ML-r²SCAN+rVV10 gives a Rh(001) coating on HfN(001) (remark: this method failed a lab check) a work of separation of 4.5 J/m^2.

ML-DFT (r2SCAN) gives amorphous Si87Sr13 oxide (remark: a learned potential made the glass) a ΔEf of -3.0 eV atom⁻¹.

ML-r²SCAN+rVV10 with HSE06 band edges gives YNi2(110) on a HgCdO2(11-1) substrate (remark: this method failed a lab check) an n-SBH of -0.1 eV.

an ML model of the study of a defect (r²SCAN, against HSE06's band edges) gives the H interstitial (H_{i}) in Zn4Se3S in R3m (remark: further charges may be stable) a defect formation energy E_f (EF at midgap, most favorable chemical potentials) of 2.0 eV.

ML-DFT (r2SCAN) gives a dilute Ga dopant in tin in I41/amd a solution enthalpy referenced to the pure solute element of 0.3 eV.

ML-r²SCAN+U predicts that Mn3Nb6O11 in P-3m1 (remark: without LO-TO splitting) has a highest optical phonon frequency at Γ of 676 1/cm.

ML-r²SCAN+rVV10 predicts that the YP(100)/monoclinic ZrO2(11-1) interface, fit 2 (remark: this method failed a lab check) has a work of separation of 1.0 J/m^2.

ML-HSE06+SOC predicts that a ZnS1−xSex (x = 0.8125)/InxGa1−xP (x = 0.625) heterostructure grown on GaAs0.6875P0.3125(001) (remark: this method failed a lab check) has a band offset CBM(In0.625Ga0.375P) − CBM(ZnS0.1875Se0.8125) of -0.1 eV.